Machine-learning estimates.

When YbNiIn2 (Cmcm) is calculated with ML-DFT-r2SCAN, the imaginary part of the relative permittivity at 633 nm is 17.3.
We ran ML-DFT-r2SCAN on Sc$_2$Mn$_3$Co$_3$O$_2$ (Pm-3m) and found that its imaginary part of the relative permittivity at 633 nm is 16.6.
When ScFe$_2$CrC (P-62m) is calculated with ML-DFT-r2SCAN, the imaginary part of the relative permittivity at 633 nm is 21.1.
When Sr$_2$RhN$_2$ (I4/mmm) is calculated with ML-DFT-r2SCAN, the imaginary part of the relative permittivity at 633 nm is 5.9.
When SbNiPd (P-3m1) is calculated with ML-DFT-r2SCAN, the imaginary part of the relative permittivity at 633 nm is 14.8.
When LuU4O4Zr5 (I4/mmm) is calculated with ML-DFT-r2SCAN, the imaginary part of the relative permittivity at 633 nm is 21.6.
We ran ML-DFT-r2SCAN on L21 Pd$_2$MnSn and found that its imaginary part of the relative permittivity at 633 nm is 7.1.
We ran ML-DFT-r2SCAN on CaTe4Ag5 (P4/mmm) and found that its imaginary part of the relative permittivity at 633 nm is 1.9.
We ran ML-DFT-r2SCAN on Sc4Ga6CoMo2Au11 (R-3m) and found that its imaginary part of the relative permittivity at 633 nm is 20.8.
When Y2Rh5GeCo2 (Imm2) is calculated with ML-DFT-r2SCAN, the imaginary part of the relative permittivity at 633 nm is 25.6.
When Sr$_2$MgPt (Fm-3m) is calculated with ML-DFT-r2SCAN, the imaginary part of the relative permittivity at 633 nm is 9.2.
We ran ML-DFT-r2SCAN on MgSn (Cmcm) and found that its imaginary part of the relative permittivity at 633 nm is 30.8.
We ran ML-DFT-r2SCAN on V$_6$CoNi (Cmmm) and found that its imaginary part of the relative permittivity at 633 nm is 31.5.
We ran ML-DFT-r2SCAN on Ca$_3$Pt$_8$Si$_3$ (C2/m) and found that its imaginary part of the relative permittivity at 633 nm is 19.1.
We ran ML-DFT-r2SCAN on Ba$_2$Sr$_{19}$Zn$_2$Ga$_3$Ir$_{12}$ (Amm2) and found that its imaginary part of the relative permittivity at 633 nm is 14.2.
When Y$_3$Cu$_8$B$_6$ (Fmmm) is calculated with ML-DFT-r2SCAN, the imaginary part of the relative permittivity at 633 nm is 14.0.
We ran ML-DFT-r2SCAN on Sc$_2$SnSi$_2$ (P4/mbm) and found that its imaginary part of the relative permittivity at 633 nm is 24.1.
When PdAuBi$_3$ (P2$_1$/m) is calculated with ML-DFT-r2SCAN, the imaginary part of the relative permittivity at 633 nm is 25.1.
When Hf$_3$Mn$_3$Si$_2$ (R32) is calculated with ML-DFT-r2SCAN, the imaginary part of the relative permittivity at 633 nm is 22.5.
We ran ML-DFT-r2SCAN on ordered Ba$_{0.375}$Sr$_{0.375}$Ca$_{0.25}$Al$_2$ (R3m) and found that its imaginary part of the relative permittivity at 633 nm is 20.2.
We ran ML-DFT-r2SCAN on Dy2Al2Sn2Br (I4/mmm) and found that its imaginary part of the relative permittivity at 633 nm is 21.8.
When VRhZn (P4/nmm) is calculated with ML-DFT-r2SCAN, the imaginary part of the relative permittivity at 633 nm is 36.3.
We ran ML-DFT-r2SCAN on Sc$_4$WTi (F-43m) and found that its imaginary part of the relative permittivity at 633 nm is 25.6.
We ran ML-DFT-r2SCAN on Y$_4$PtAu$_3$ (P4/mmm) and found that its imaginary part of the relative permittivity at 633 nm is 5.5.
When TiInSb (I4/mmm) is calculated with ML-DFT-r2SCAN, the imaginary part of the relative permittivity at 633 nm is 21.8.
When AgPt$_2$Sn$_4$ (R-3m) is calculated with ML-DFT-r2SCAN, the imaginary part of the relative permittivity at 633 nm is 20.5.
We ran ML-DFT-r2SCAN on Sr2Au4Zn5 (Fmmm) and found that its imaginary part of the relative permittivity at 633 nm is 14.0.
When Sr$_3$Al$_5$ (P4/mmm) is calculated with ML-DFT-r2SCAN, the imaginary part of the relative permittivity at 633 nm is 24.6.
We ran ML-DFT-r2SCAN on YZrBe$_4$Ga$_4$Pt$_9$ (Cmcm) and found that its imaginary part of the relative permittivity at 633 nm is 18.7.
When HfNiGa$_{11}$ (C2/m) is calculated with ML-DFT-r2SCAN, the imaginary part of the relative permittivity at 633 nm is 35.3.
When Ti2SiC (P63/mmc) is calculated with ML-DFT-r2SCAN, the imaginary part of the relative permittivity at 633 nm is 17.5.
We ran ML-DFT-r2SCAN on Sc$_4$Os$_5$Rh (P4/mmm) and found that its imaginary part of the relative permittivity at 633 nm is 12.1.